Estimated by a model fitted to DFT

When As migration by the interstitial mechanism in Cu2O in Pn-3m (cuprite, charge +3) is calculated with estimated r2SCAN, the migration barrier is 0.9 eV.